A neutral O vacancy in BaLa3Al2Pt2O12 [P1] (O-rich) was studied in ML-DFT-r2SCAN, where its formation energy equals 2.4 eV. The V_{Mg}× defect in cubic In₄MgRu [F-43m, #216] (Mg-rich) was studied in ML-DFT-r2SCAN, where its formation energy equals 0.7 eV. The V_{N}× defect in orthorhombic Ba₈Cu₃Lu₄N₅ [Immm, #71] (N-rich) was studied in ML-DFT-r2SCAN, where its formation energy equals 3.0 eV. Within ML-r²SCAN+rVV10, the V_{Nd}× defect in orthorhombic Nd₂Te₃ [Pnma, #62] (Nd-rich) is found to have a formation energy of 6.0 eV. Within ML-DFT-r2SCAN, the V_{Sr}× defect in trigonal Sr₂Ag₆Cu [P-3m1, #164] (Sr-rich) is found to have a formation energy of 2.3 eV. The V_{Ti}× defect in cubic Ti₂B₂O₇ [Fd-3m, #227] (Ti-rich) was studied in ML-r²SCAN+U, where its formation energy equals 13.0 eV. Within ML-DFT-r2SCAN, a neutral Ta vacancy in Ta5Si4B6Ru5 [Immm] (Ta-rich) is found to have a formation energy of 2.2 eV. Within ML-DFT-r2SCAN, the V_{N}× defect in orthorhombic CrN [Pmmn, #59] (N-rich) is found to have a formation energy of 1.9 eV. The V_{Te}× defect in tetragonal Cr₃Te [I-4, #82] (Te-rich) was studied in ML-DFT-r2SCAN, where its formation energy equals 2.3 eV. Within ML-DFT-r2SCAN, the V_{O}× defect in monoclinic KCa₆O₆(O₂) [P2₁/c, #14] (O-rich) is found to have a formation energy of 0.0 eV. Within ML-DFT-r2SCAN, the V_{Cu}× defect in orthorhombic Mg₂CuO₃ [Immm, #71] (Cu-rich) is found to have a formation energy of 1.9 eV. Within ML-DFT-r2SCAN, the V_{Mg}× defect in hexagonal MgO [P6₃mc, #186] (Mg-rich) is found to have a formation energy of 9.5 eV. A neutral Ga vacancy in Ba2MnGa7 [P-4m2] (Ga-rich) was studied in ML-DFT-r2SCAN, where its formation energy equals 1.0 eV. A neutral S vacancy in BaAg2GeS4 [I-42m] (S-rich) was studied in ML-r²SCAN+rVV10, where its formation energy equals 2.0 eV. Within ML-DFT-r2SCAN, a neutral Co vacancy in CoPt2Zn [P4/mmm] (Co-rich) is found to have a formation energy of 1.1 eV. The V_{O}× defect in monoclinic Sc₂MnO₅ [C2/c, #15] (O-rich) was studied in ML-r²SCAN+U, where its formation energy equals 3.1 eV. The V_{N}× defect in triclinic Ti₂Nb₅N₅ [P-1, #2] (N-rich) was studied in ML-DFT-r2SCAN, where its formation energy equals 2.8 eV. The V_{O}× defect in monoclinic BaCoNpO₅ [C2/c, #15] (O-rich) was studied in ML-r²SCAN+U, where its formation energy equals 3.5 eV. Within ML-DFT-r2SCAN, the V_{Sn}× defect in foordite SnNb₂O₆ (Sn-rich) is found to have a formation energy of 3.4 eV. Within ML-DFT-r2SCAN, the Va_{B}× defect in orthorhombic VCrAlB₂ [Cmcm, #63] (B-rich) is found to have a formation energy of 2.1 eV. Within ML-DFT-r2SCAN, the V_{W}× defect in cubic PtWGe [F-43m, #216] (W-rich) is found to have a formation energy of 0.6 eV. Within ML-DFT-r2SCAN, the V_{S}× defect in tetragonal ordered Zn₀.₂₅Cd₀.₇₅S [P-4m2, #115] (S-rich) is found to have a formation energy of 2.9 eV. Within ML-DFT-r2SCAN, the V_{O}× defect in tetragonal SrSmCoO₄ [I4mm, #107] (O-rich) is found to have a formation energy of 3.6 eV. The V_{N}× defect in orthorhombic ScTi₅N₃ [Imma, #74] (N-rich) was studied in ML-DFT-r2SCAN, where its formation energy equals 4.6 eV. The V_{Ba}× defect in tetragonal Ba₃Pd₁₂Ni [P4/mmm, #123] (Ba-rich) was studied in ML-DFT-r2SCAN, where its formation energy equals 3.4 eV. Within ML-DFT-r2SCAN, the V_{Te}× defect in orthorhombic Ca₃Lu₂Te₆ [Pmc2₁, #26] (Te-rich) is found to have a formation energy of 3.8 eV. Within ML-DFT-r2SCAN, a neutral Pt vacancy in Ti3Pt [Pm-3n] (Pt-rich) is found to have a formation energy of 5.6 eV. Within ML-DFT-r2SCAN, a neutral Mn vacancy in Mn2Ni5Ge [Pbam] (Mn-rich) is found to have a formation energy of 1.9 eV. The V_{O}× defect in orthorhombic Lu₂CdO₄ [Pnma, #62] (O-rich) was studied in ML-DFT-r2SCAN, where its formation energy equals 4.4 eV. The V_{O}× defect in orthorhombic Ag₂Mg₂₉GeO₃₂ [Cmmm, #65] (O-rich) was studied in ML-DFT-r2SCAN, where its formation energy equals 4.7 eV. Within ML-DFT-r2SCAN, the V_{Ge}× defect in monoclinic Sr₂Zr₂Ge₂PtO₁₂ [P2₁/c, #14] (Ge-rich) is found to have a formation energy of 7.9 eV. Within ML-DFT-r2SCAN, a neutral In vacancy in RuAu2In [Fm-3m] (In-rich) is found to have a formation energy of 1.2 eV.